Estimates, from a fitted model

# ML-estimated optical dielectric constant; ML-estimated bandgap [electron-volts]; ML-estimated thermal conductivity κ [W/(m K)]; ML-estimated highest optical phonon frequency [cm⁻¹]
Ba7.99Fe1.01S8 is 4.67 2.22 1.18 249
Sr2DyAsO6 [P21/c] is 3.63 4.37 2.82 792
Ge0.15Si2.85N4 is 4.04 5.23 36.4 1060
AlGa2N3 is 4.73 4.11 32.7 753
GdAgTeO is 8.3 1.91 1.38 407
Pb0.73Sn0.27Te is 36.8 0.11 1.79 36.1
CoI3 is 6.2 1.85 1.08 224
Na0.97K0.03Cl is 2.32 8.38 4.86 179
Se2N2O3 [I-4c2] is 3.60 3.42 2.68 1312
SiGa4S8 is 5.4 3.48 1.74 559
CaBe2Sb2 is 10.8 0.69 7.3 452
Ir0.4Sn0.6O2 [P42/mnm] is 5.9 1.25 23.1 783
Cs4(OH)3Cl is 2.63 4.87 0.83 2417
Lu2ZnTe4 is 8.2 0.97 1.30 181
MnN4Sb is 6.0 2.10 6.3 1258
Ta2NiS4.9Se0.1 is 20.8 0.28 3.63 423
Al0.64In0.13B0.0575Ga0.1725N is 4.55 4.17 8.2 872
Al0.64In0.13Ga0.23N0.95O0.05 is 4.47 4.09 11.4 807
Br3Cl8K7Zn2 is 2.55 5.99 0.73 283
AlP0.5As0.5 is 7.7 2.17 30.1 435
TbMnS3 is 8.9 1.24 1.41 355
Al0.56In0.006Zn0.024Ga0.41N is 4.49 4.52 21.3 779
GeC is 7.3 2.58 536 772
FeIr2O4 is 6.7 1.59 8.5 641